Neural-network predictions for materials that may not exist (not first-principles results).

When cubic TaN(100) covered by tetragonal PaAs2(001) is calculated with ML-r²SCAN+rVV10, the shortest nearest-neighbor distance across the interface is 2.61 Å. We ran ML-r²SCAN+rVV10 on BaMn2O2 in I4/mmm and found that its mean imaginary part of the interband dielectric function from 800 to 2500 nm is 5.1. We ran ML-r²SCAN+U+rVV10 on BaI2F in Amm2 and found that its net magnetization is 0.000 μB/atom. When Ba7CaAl8Ge8H8 in P-1 is calculated with ML-r2SCAN meta-GGA, the Debye temperature T_D is 320 K.